Estimated by a model fitted to DFT

surrogate r2SCAN+rVV10 run on Re (0001) (P63/mmc) deposited on LaSe (100) (Fm-3m) finished: ideal work of separation = 2.07 J/m^2
surrogate r2SCAN+rVV10 run on Pna21 MgGeN2(010) on C2/c NdNbO4(010) finished: ideal work of separation = 1.98 J/m^2
surrogate r2SCAN+rVV10 run on Cmce Ga(001) on P-1 HfZrO4(001) [baddeleyite (001)] (remark: this method failed a lab check: work of separation) finished: ideal work of separation = 0.89 J/m^2
surrogate r2SCAN+rVV10 run on Pm-3m PdCu3(111) on P63/mmc Hf2S(0001) finished: ideal work of separation = 4.18 J/m^2